# Neural-network predictions for materials that may not exist (not first-principles results)

At the ML-r2SCAN meta-GGA level, sodium dysprosium palladium oxide (NaDyPd₆O₈) (Pm-3) shows a formation energy of -1.23 eV atom⁻¹.